{"compound": "InNbRh2", "space_group": "#139", "method": "ML-DFT (r2SCAN)", "width of the photon-energy range with hyperbolic dispersion [eV]": 0.000}
{"compound": "Ga2La6Y", "space_group": "#12", "method": "ML-DFT (r2SCAN)", "calculated density [g/cm3]": 6.12}
{"compound": "Zr3Ru4La", "space_group": "R-3m", "system": "(10-11) surface", "method": "ML-DFT (r2SCAN)", "half the trace of the surface stress tensor (tensile positive) [N/m]": 2.20}
{"compound": "MnFe3BAs2", "space_group": "P1", "method": "ML-DFT (r2SCAN)", "density of states at the Fermi energy [per eV per atom]": 0.386}
{"compound": "BeCdN4Si2", "space_group": "#33", "system": "at 300 K", "method": "ML-DFT (r2SCAN)", "90% quantile of the κL-weighted phonon frequency distribution [cm⁻¹]": 283}
{"compound": "SrSe", "space_group": "P63mc", "method": "ML-r2SCAN+rVV10 and r2SCAN", "k²_max (thickness-shear mode) [%]": 15.0}
{"compound": "Al6CaIr4La3", "space_group": "#160", "method": "ML-DFT (r2SCAN)", "absorption cross section per unit volume of a small sphere in water from 400 to 700 nm [μm²/μm³]": 16.8}
{"compound": "PPdRhSnSr", "space_group": "#129", "method": "ML-DFT (r2SCAN)", "imaginary part of the dielectric constant due to interband transitions at 0.75 eV": 37.6}
{"compound": "tetragonal BaHfN2(001) with a cubic SrTiO3(100) overlayer", "method": "ML-r2SCAN+rVV10", "shortest distance across the interface [Å]": 1.98}
{"compound": "Co5Mn2Sn3", "space_group": "#166", "method": "ML-DFT (r2SCAN)", "44 component of the elastic stiffness tensor in Voigt notation [GPa]": 71.1}
{"compound": "Au2Al", "space_group": "P21/m", "method": "ML-DFT (r2SCAN)", "T_lum (film thickness 10 nm) [%]": 20.7}
{"compound": "Ba2F6ORu", "space_group": "#9", "method": "ML-r2SCAN shifted to the HSE06 gap", "maximum theoretical PV efficiency for a 0.5-micrometer-thick absorber (direct absorption only) [%]": 25.2}
{"compound": "AlO4PrSr", "space_group": "#107", "method": "ML-DFT (r2SCAN)", "B/G": 1.68}
{"compound": "GdGeLiO9Ta2", "space_group": "#10", "method": "ML-r2SCANh, of the electrons alone, at long wavelengths", "Δn": 0.085}
{"compound": "Ru5Ta3", "space_group": "#55", "method": "ML-DFT (r2SCAN)", "density of states at the Fermi energy [per eV per atom]": 0.384}
{"compound": "F6K2Nb", "space_group": "#164", "method": "ML-DFT (r2SCAN)", "specific heat at constant volume at 298 K [J/(g K)]": 0.697}